We used a machine-learned model to estimate what the named method would give for every value below; these are not calculations or measurements. Some random noise has been added.

Evaluating the dopant segregation energy (best interface site relative to the semiconductor interior, negative if the interface is preferred) for a single C interstitial at the Si(110) face beneath a layer of Rh2Si (remark: an idealized interface) with ML-estimated r2SCAN gives about -1.4 eV.
For the EuSi2/Ge(110) heterointerface hosting the Sc interstitial (remark: an idealized interface), the segregation energy per dopant atom at the ML-estimated r2SCAN level of theory is -2.6 eV.
If ML-estimated r2SCAN is used for the amorphous ErLaO3/Si(001) heterointerface hosting substitutional P (remark: an idealized interface; a learned potential made the glass), the resulting segregation energy is -0.88 eV.
We consider the amorphous SnO2/Si(001) heterointerface hosting F at an interstitial site (remark: an idealized interface; a learned potential made the glass), for which the ML-estimated r2SCAN segregation energy (energy change on moving the dopant from inside the semiconductor to its most stable interface site) is about -2.0 eV.
The ML-estimated r2SCAN functional places the minimum segregation energy (interface minus semiconductor interior, at the most favourable site) for a single Pt interstitial at the Pt (fcc)/Si(001) interface (remark: an idealized interface) at -2.25 eV.
The entry for ZrB12 on Si(110) with a single Ni interstitial at the interface (remark: an idealized interface) records the ML-estimated r2SCAN segregation energy (best interface site versus semiconductor bulk, negative values favour pile-up) as -1.5 eV.
System: the amorphous TiO2/Si(001) heterointerface hosting an extra Cr atom between lattice sites (remark: an idealized interface; a learned potential made the glass); functional: ML-estimated r2SCAN; dopant segregation energy: -0.1 eV.
Checked the ML-estimated r2SCAN interface segregation energy (referenced to the dopant inside the semiconductor, negative if the best interface site attracts it) for YB12 on Si(110) with B occupying one Si site at the interface (remark: an idealized interface) and got -0.2 eV.
Result for an interface between Ni2P and Ge(001) containing one B atom in place of a host Ge atom (remark: an idealized interface), ML-estimated r2SCAN level, bulk-to-interface segregation energy: about -0.50 eV.
According to ML-estimated r2SCAN, the segregation energy (final minus initial energy as the dopant leaves the semiconductor interior for the best interface site) for interstitial Pd in the interfacial region of amorphous SiO1.22N0.52/SiGe(001) (remark: an idealized interface; a learned potential made the glass) equals -0.5 eV.
At the ML-estimated r2SCAN level, the segregation energy per dopant atom for the Fe interstitial at the interface of ZrSi on Si(110) (remark: an idealized interface) is about -2.8 eV.
The table lists the ML-estimated r2SCAN best-site segregation energy (interface minus semiconductor interior) for a substitutional C atom sitting between the Cd film and the Si(001) surface (remark: an idealized interface) as -0.4 eV.
We consider the Fe interstitial at an interface site in the Sc (hcp)/Ge(110) stack (remark: an idealized interface), for which the ML-estimated r2SCAN interfacial dopant segregation energy is -3.1 eV.
Next is the vanadium interstitial at the Si(111) face beneath a layer of IrGa (remark: an idealized interface), where ML-estimated r2SCAN puts the segregation energy (minimum dopant energy over interface sites minus its energy within the semiconductor) at -2.9 eV.
Here the segregation energy per atom (most stable interface position minus a position inside the semiconductor) for the amorphous Ta0.7Ga0.3O2.2/Si(001) heterointerface hosting a single Mg atom replacing Si (remark: an idealized interface; a learned potential made the glass) is given by ML-estimated r2SCAN as -2.8 eV.
